Estimates, from a fitted model

For each compound: ML-estimated volume per atom [Å³ per atom]; ML-estimated room-temperature thermal conductivity [W/(cm K)]
ZnSeCH4N is 12.00 0.0157
PrScSi is 24.2 0.052
Ni2 Rb1 Se3 is 24.0 0.0172
Gd3Si2Se8Br is 25.3 0.0080
C1 Er6 I12 Rb1 is 36.8 0.0052
Cu1 Gd1 O3 Rb1 is 15.50 0.0256
Ag2 F4 H2 O3 W1 is 12.44 0.0059
Ag1 Co1 O5 Rb1 S1 is 14.53 0.0104
BaSrCaSb2 is 38.4 0.0114
Ca2 Mn1 O5 V1 is 12.25 0.0262
Cd2 Lu2 N10 Si5 is 11.67 0.066
Cu0.83Ni0.17Rh2S4 is 16.71 0.0360
Ag1 Cl3 H4 N2 O3 Zr6 is 13.84 0.082
I1 Ni2 O4 P1 is 14.32 0.0395
Br3 C2 N1 Rb8 Sn1 is 35.0 0.0054
Ag3 C6 Li1 N6 Ni1 is 16.63 0.0126
K1 Mo1 O10 Ta1 Te2 is 15.18 0.0131
Fe1.07Mg0.93SiO4 is 10.39 0.0335
Tb5Ag5CdBNO2 is 17.86 0.052
As1 Ce1 Fe2 Li3 N3 is 12.67 0.0401
Cu2W3Se4 is 19.10 0.0238
EuCu3O6H6Cl2.4Br0.6 is 12.25 0.0232
C2/m Cd4Pd7 is 16.04 0.79
Na3TbCo3As3O15 is 12.11 0.0245